Surrogate-model predictions

- ScGe2 (010)/PtSe2 (0001) junction: ML-estimated r²SCAN+rVV10 work of interfacial separation 1.4 J/m²
- TiAl (001)/PtSi (101) junction: ML-estimated r²SCAN+rVV10 work of interfacial separation 4.3 J/m²
- Cmcm Fe3Al2Si4(010) on P21/m HfS3(001): ML-estimated r²SCAN+rVV10 (remark: this method failed a lab check: work of separation) work of interfacial separation 1.7 J/m²
- P63/mmc Ru(10-10) on Fm-3m LiCl(100): ML-estimated r²SCAN+rVV10 (remark: this method failed a lab check: work of separation) work of interfacial separation 0.7 J/m²
- PdCoO2 (01-12)/ThN (100) junction: ML-estimated r²SCAN+rVV10 work of interfacial separation 3.1 J/m²
- Ac (111)/NaInSe2 (11-20) junction: ML-estimated r²SCAN+rVV10 (remark: this method failed a lab check: work of separation) work of interfacial separation 1.9 J/m²
- NiSi (011)/Ti4O5 (101) junction: ML-estimated r²SCAN+rVV10 work of interfacial separation 3.2 J/m²
- LaRu2 (100)/ScB12 (100) junction: ML-estimated r²SCAN+rVV10 work of interfacial separation 4.5 J/m²
- F-43m YPtSb(110) on F-43m BeSe(110): ML-estimated r²SCAN+rVV10 work of interfacial separation 0.7 J/m²
- TiRe (100)/ZnF2 (100) junction: ML-estimated r²SCAN+rVV10 (remark: this method failed a lab check: work of separation) work of interfacial separation 2.2 J/m²
- β-Co (100)/Al (111) junction: ML-estimated r²SCAN+rVV10 work of interfacial separation 4.3 J/m²
- YP (100)/monoclinic Al2O3 (100) junction: ML-estimated r²SCAN+rVV10 (remark: this method failed a lab check: work of separation) work of interfacial separation 0.5 J/m²
- Ti8C5 (01-15)/Rb2PtS2 (011) junction: ML-estimated r²SCAN+rVV10 (remark: this method failed a lab check: work of separation) work of interfacial separation 1.1 J/m²
- ScAs (100)/Ir2Si (001) junction: ML-estimated r²SCAN+rVV10 work of interfacial separation 2.4 J/m²
- SnO2 (100)/SiC2N4 (110) junction: ML-estimated r²SCAN+rVV10 work of interfacial separation 0.4 J/m²
- Bi (0001)/Be2C (111) junction: ML-estimated r²SCAN+rVV10 (remark: this method failed a lab check: work of separation) work of interfacial separation 0.4 J/m²